Machine-learning estimates, not calculations

Compound	Functional	Remark	W_sep [J/m²]
MAX-phase Ti₂AlN(0001)/bcc Li(100)	ML-predicted r2SCAN+rVV10	-	1.98
cubic CdS(110)/spinel ZnRh₂O₄(110)	ML-predicted r2SCAN+rVV10	-	1.92
Fm-3m Pt(100) on P-6m2 MoP(10-10)	ML-predicted r2SCAN+rVV10	-	4.3
fcc Al(100)/palmierite-type Ba₃V₂O₈(0001)	ML-predicted r2SCAN+rVV10	this method failed a lab check: work of separation	0.31
P63/mmc Ru(0001) on P63/mcm Ta5N6(0001)	ML-predicted r2SCAN+rVV10	-	3.07
bcc Ta(100)/orthorhombic YF₃(010)	ML-predicted r2SCAN+rVV10	this method failed a lab check: work of separation	0.87
bcc Li(100)/orthorhombic Pt₂Ge₃(100)	ML-predicted r2SCAN+rVV10	-	2.43
CsCl-type TmTl(100)/CsCl-type TbZn(100)	ML-predicted r2SCAN+rVV10	-	3.51
Cmmm BiTi8O7(010) on Fm-3m RbI(100)	ML-predicted r2SCAN+rVV10	this method failed a lab check: work of separation	0.42
Pnma HfSi(001) on Pm-3m RuAl(110)	ML-predicted r2SCAN+rVV10	-	3.74
cubic TiIr₃(110)/β-Mg₂V₂O₇(001)	ML-predicted r2SCAN+rVV10	this method failed a lab check: work of separation	1.63
Pm-3m Ti3AlN(110) on P63/mmc SrAgP(10-10)	ML-predicted r2SCAN+rVV10	this method failed a lab check: work of separation	2.23
Ca(111) deposited on Re-terminated rhenium diboride-structured ReB₂(0001)	ML-predicted r2SCAN+rVV10	this method has passed no lab check, and failed one on pairs that react	2.42
Fm-3m Pd(111) on P-3m1 Ge2Sb2Te5(0001)	ML-predicted r2SCAN+rVV10	this method failed a lab check: work of separation	1.76
orthorhombic Bi₂TeO₆(110)/tetragonal BiOCl(001)	ML-predicted r2SCAN+rVV10	-	0.37
Fmmm Rb2P3(001) on P-31m Li2ZrF6(10-10)	ML-predicted r2SCAN+rVV10	-	0.24